Estimates for ideal, clean interfaces

According to ML-predicted r2SCAN+rVV10, Mo2N(101) [I41/amd] on top of V2AlC(0001) [P63/mmc] has a work per unit area to separate the interface into two free surfaces of 5.09 J/m². At the ML-predicted r2SCAN+rVV10 level, FeCo(110) [Pm-3m] on top of La2O2S(0001) [P-3m1] (remark: this method failed a lab check: work of separation) shows a work per unit area to separate the interface into two free surfaces of 1.21 J/m². According to ML-predicted r2SCAN+rVV10, Cr(110) on NiGe(111) (MnP structure) (remark: this method has passed no lab check, and failed one on pairs that react) has a reversible work per unit area to separate the interface into two free surfaces of 3.7 J/m². At the ML-predicted r2SCAN+rVV10 level, Pd5B2(201) [C2/c] on top of Sr4As2O(101) [I4/mmm] (remark: this method failed a lab check: work of separation) shows a work per unit area to separate the interface into two free surfaces of 2.07 J/m². According to ML-predicted r2SCAN+rVV10, MoC(10-10) [P-6m2] on top of LiCoO2(0001) [R-3m] (remark: this method failed a lab check: work of separation) has a work per unit area to separate the interface into two free surfaces of 1.08 J/m². At the ML-predicted r2SCAN+rVV10 level, Co2MnGa(111) [Fm-3m] on top of BaTe2(101) [I4/mcm] (remark: this method failed a lab check: work of separation) shows a work per unit area to separate the interface into two free surfaces of 2.24 J/m². At the ML-predicted r2SCAN+rVV10 level, IrGe4(0001) [P3121] on top of Ni3N(0001) [P6322] shows a work per unit area to separate the interface into two free surfaces of 3.51 J/m². According to ML-predicted r2SCAN+rVV10, Hf2S(0001) [P63/mmc] on top of Ru2B3(10-12) [P63/mmc] has a work per unit area to separate the interface into two free surfaces of 5.02 J/m². According to ML-predicted r2SCAN+rVV10, LuRh2(110) [Fd-3m] on top of ScAlO3(001) [Pnma] (remark: this method failed a lab check: work of separation) has a work per unit area to separate the interface into two free surfaces of 2.05 J/m². At the ML-predicted r2SCAN+rVV10 level, Cu2SnTe3(010) [Imm2] on top of GeSe(001) [Pnma] (remark: this method failed a lab check: work of separation) shows a work per unit area to separate the interface into two free surfaces of 0.32 J/m². At the ML-predicted r2SCAN+rVV10 level, Pt(100) [Fm-3m] on top of KSnAs(10-10) [P63mc] (remark: this method failed a lab check: work of separation) shows a work per unit area to separate the interface into two free surfaces of 2.34 J/m². According to ML-predicted r2SCAN+rVV10, P63/mmc NbSe2(0001) on Fm-3m Au(111) has a work per unit area to separate the interface into two free surfaces of 0.96 J/m². At the ML-predicted r2SCAN+rVV10 level, TaSb2(20-1) [C2/m] on top of Ar(111) [Fm-3m] (remark: this method failed a lab check: work of separation) shows a work per unit area to separate the interface into two free surfaces of 0.14 J/m². According to ML-predicted r2SCAN+rVV10, Pd(110) [Fm-3m] on top of V2C(010) [Pbcn] has a work per unit area to separate the interface into two free surfaces of 4.74 J/m². According to ML-predicted r2SCAN+rVV10, Pd(111) [Fm-3m] on top of NiSi2(111) [Fm-3m] has a work per unit area to separate the interface into two free surfaces of 4.13 J/m². According to ML-predicted r2SCAN+rVV10, TaNi2(001) [I4/mmm] on top of LiF(100) [Fm-3m] (remark: this method failed a lab check: work of separation) has a work per unit area to separate the interface into two free surfaces of 0.48 J/m². At the ML-predicted r2SCAN+rVV10 level, Pm-3m LaB6(111) on Fd-3m Co3O4(111) (remark: this method failed a lab check: work of separation) shows a work per unit area to separate the interface into two free surfaces of 2.48 J/m². At the ML-predicted r2SCAN+rVV10 level, InSe(0001) [P63/mmc] on top of TbN(100) [Fm-3m] shows a work per unit area to separate the interface into two free surfaces of 0.45 J/m². According to ML-predicted r2SCAN+rVV10, Cu(110) [Fm-3m] on top of Hf3Si2(110) [P4/mbm] has a work per unit area to separate the interface into two free surfaces of 4.11 J/m². According to ML-predicted r2SCAN+rVV10, NiMnSb(110) [F-43m] on top of GeSe(100) [Pnma] (remark: this method failed a lab check: work of separation) has a work per unit area to separate the interface into two free surfaces of 0.91 J/m². At the ML-predicted r2SCAN+rVV10 level, Pd3Te2(010) [Cmcm] on top of KTaO3(110) [Pm-3m] (remark: this method failed a lab check: work of separation) shows a work per unit area to separate the interface into two free surfaces of 0.93 J/m². According to ML-predicted r2SCAN+rVV10, Mo2B(001) [I4/mcm] on top of ScPd3(100) [Pm-3m] has a work per unit area to separate the interface into two free surfaces of 4.6 J/m². According to ML-predicted r2SCAN+rVV10, Fe3Si(100) [Fm-3m] on top of Pt2Si(100) [I4/mmm] has a work per unit area to separate the interface into two free surfaces of 3.9 J/m². At the ML-predicted r2SCAN+rVV10 level, YNi2(111) [Fd-3m] on top of MgB4(100) [Pnma] (remark: this method failed a lab check: work of separation) shows a work per unit area to separate the interface into two free surfaces of 3.2 J/m².